Surrogate-model predictions

Q: What does ML-estimated HSE06 give for Ca on La's site next to interstitial Na in rhombohedral perovskite LaAlO3 (remark: shallow levels aren't counted)?
A: The ε(+2/+1) measured down from the conduction band edge is 5.29 eV.

Task: estimate the ML-HSE06 result for N on the O sublattice immediately neighbouring the Mn_i defect in fluorite CeO2 (remark: shallow levels aren't counted).
Answer: charge transition level (+4/+3) below the conduction band minimum 2.19 eV

Task: estimate the estimated HSE06 result for P at a site normally held by Al directly beside substitutional La on the Al site in 2H-AlN (remark: shallow levels aren't counted).
Answer: 0/-2 transition level relative to the CBM (downward) 0.74 eV

Task: estimate the ML-predicted HSE06 result for the C_N-Y_B pair in bulk hexagonal BN (remark: shallow levels aren't counted).
Answer: transition level below conduction band (0/-1) 2.54 eV

Task: estimate the ML-predicted HSE06 result for a nearest-neighbor pair of a Si interstitial and a N_Si substitution in diamond cubic Si (space group Fd-3m) (remark: shallow levels aren't counted).
Answer: CBM-referenced depth of ε(+1/-1) 0.48 eV

Q: What does ML-HSE06 give for a complex of iron substituting for molybdenum and indium in place of one molybdenum atom in 2H-MoS2 (space group P63/mmc) (remark: shallow levels aren't counted)?
A: The depth of the -1/-2 level below the CBM is 0.93 eV.

Task: estimate the ML-estimated HSE06 result for Zn replacing a Ge atom paired with a vacancy on the Ge site in germanium (remark: shallow levels aren't counted).
Answer: CBM-referenced depth of ε(0/-1) 0.69 eV

Task: estimate the ML-HSE06 result for a Zn_C substitution beside a cadmium atom occupying a carbon site in 4H-SiC (remark: shallow levels aren't counted).
Answer: charge transition level (+1/0) below the conduction band minimum 2.43 eV

Task: estimate the estimated HSE06 result for a chlorine interstitial beside a F_O substitution in alpha-Al2O3 (remark: shallow levels aren't counted).
Answer: 0/-2 thermodynamic level below the CBM 0.52 eV

Q: What does estimated HSE06 give for the As-on-Ga substitution as a nearest neighbour of a vacant As site in cubic GaAs (remark: shallow levels aren't counted)?
A: The depth of the 0/-1 level below the CBM is 0.42 eV.

Task: estimate the ML-HSE06 hybrid DFT result for Sb on Si's site next to interstitial vanadium (V, which isn't a vacancy) in zinc-blende SiGe (space group F-43m) (an ordered alloy) (remark: shallow levels aren't counted).
Answer: (1+/0) donor level below the conduction band 0.22 eV

Q: What does surrogate HSE06 give for an extra Ni atom between lattice sites and the S-on-O substitution on neighbouring sites in wurtzite BeO (remark: shallow levels aren't counted)?
A: The transition level below conduction band (0/-2) is 1.32 eV.

Q: What does ML-HSE06 give for the first-neighbour pair formed by Na at a site normally held by Hf and Si substituting for Hf in m-HfO2 (remark: shallow levels aren't counted)?
A: The 0/-1 transition level relative to the CBM (downward) is 4.79 eV.

Task: estimate the ML-predicted HSE06 result for a nearest-neighbor pair of a P_N substitution and a niobium atom occupying a gallium site in wurtzite GaN (remark: shallow levels aren't counted).
Answer: E_C − ε(+2/+1) 1.19 eV

Task: estimate the ML-HSE06 result for a complex of a single Si vacancy and C at a site normally held by O at nearest-neighbour separation in alpha-quartz SiO2 (remark: shallow levels aren't counted).
Answer: depth of the -2/-3 level below the CBM 0.96 eV

Task: estimate the surrogate HSE06 result for interstitial O and the Ag-on-Zr substitution on neighbouring sites in monoclinic ZrO2 (space group P21/c) (remark: shallow levels aren't counted).
Answer: transition level below conduction band (-1/-2) 3.14 eV